Neural-network predictions

(110) orthorhombic TaZn2N3 surface (Cmc2_1, #36), from the bulk band edges by ML-hybrid DFT (HSE06) => EA 2.5 eV
(100) tetragonal NaLiS surface (P4/nmm, #129), from the bulk band edges by ML-r2SCAN+rVV10 => EA 1.2 eV
(0001) trigonal AcK3Sb2O6 surface (P-3m1, #164), from the bulk band edges by ML-DFT (r2SCAN) => EA 0.4 eV
(20-1) monoclinic PbS2F10 surface (C2/c, #15), from the bulk band edges by ML-r2SCAN+rVV10 => EA 3.5 eV
(01-1) triclinic AgTeIO4 surface (P-1, #2), from the bulk band edges by ML-r2SCAN+U => EA 3.3 eV
(10-14) rhombohedral RhInF6 surface (R-3, #148), from the bulk band edges by ML-DFT (r2SCAN) => EA 6.0 eV
(001) monoclinic SrSb2V2O11 surface (Cm, #8), from the bulk band edges by ML-DFT (r2SCAN) => EA 3.0 eV
Ga2HfTaN5 (Pca21), (010) surface, from the bulk band edges by ML-DFT (r2SCAN) => EA 4.3 eV
LiSrSb (P63/mmc), (10-10) surface, from the bulk band edges by ML-hybrid DFT (HSE06) => EA 1.8 eV
(001) tetragonal La2ScO4I surface (P4/mmm, #123), from the bulk band edges by ML-hybrid DFT (HSE06) => EA 3.2 eV
(10-1) monoclinic SrMgTe2 surface (Cm, #8), from the bulk band edges by ML-r2SCAN+rVV10 => EA 2.7 eV
(01-12) rhombohedral CuLiK2H6 surface (R-3m, #166), from the bulk band edges by ML-DFT (r2SCAN) => EA 1.5 eV
(110) orthorhombic Cu2SiS3 surface (Cmc2_1, #36), from the bulk band edges by ML-DFT (r2SCAN) => EA 3.7 eV
Ba5SeS4 (C2/m), (31-2) surface, from the bulk band edges by ML-r2SCAN+rVV10 => EA 2.2 eV
(110) orthorhombic AlGd3O6 surface (Cmc2_1, #36), from the bulk band edges by ML-DFT (r2SCAN) => EA 0.6 eV
GdTiSbO6 (P-31c), (10-12) surface, from the bulk band edges by ML-hybrid DFT (HSE06) => EA 3.8 eV
K4ZnP2S8 (P-1), (100) surface, from the bulk band edges by ML-r2SCAN+rVV10 => EA 2.1 eV
Ga7CoSb6P2 (P21), (102) surface, from the bulk band edges by ML-r2SCAN+rVV10 => EA 4.3 eV
(110) orthorhombic Mg2SbCl surface (Cmce, #64), from the bulk band edges by ML-r2SCAN+rVV10 => EA 3.2 eV
Ca2Nb2CdO8 (P-3m1), (11-20) surface, from the bulk band edges by ML-hybrid DFT (HSE06) => EA 2.3 eV
(001) monoclinic Sn6BeCaSe4S4 surface (C2/c, #15), from the bulk band edges by ML-DFT (r2SCAN) => EA 3.9 eV
(001) tetragonal WO3 surface (P4/nmm, #129), from the bulk band edges by ML-hybrid DFT (HSE06) => EA 6.8 eV
(131) orthorhombic MgZnF4 surface (Cmmm, #65), from the bulk band edges by ML-r2SCAN+U => EA 3.3 eV
(01-12) rhombohedral MoO3 surface (R-3c, #167), from the bulk band edges by ML-DFT (r2SCAN) => EA 7.1 eV
Fe2TiSi (Fm-3m), (110) surface, from the bulk band edges by ML-hybrid DFT (HSE06) => EA 3.1 eV
(001) monoclinic BaGe2F10 surface (C2, #5), from the bulk band edges by ML-hybrid DFT (HSE06) => EA 3.2 eV
(001) triclinic Cu3Al2Be4MgLaS11 surface (P-1, #2), from the bulk band edges by ML-DFT (r2SCAN) => EA 3.3 eV
AlN (P63mc), (10-10) surface, from the bulk band edges by ML-DFT (r2SCAN) => EA 1.5 eV
(101) tetragonal Bi3Sr4RbO surface (I4/mcm, #140), from the bulk band edges by ML-hybrid DFT (HSE06) => EA 1.7 eV
Cs2Rb3Br5Cl3F2 (R3), (02-21) surface, from the bulk band edges by ML-hybrid DFT (HSE06) => EA 3.9 eV
(001) tetragonal P4Se4 surface (I-42m, #121), from the bulk band edges by ML-hybrid DFT (HSE06) => EA 3.4 eV
(110) monoclinic Ge2S4F surface (C2/c, #15), from the bulk band edges by ML-DFT (r2SCAN) => EA 4.4 eV